ML-r²SCAN predicts that Ba2AuAs (10-11) [R-3m, #166] has a meta-GGA (r2SCAN) adsorption energy for *H of 0.02 eV.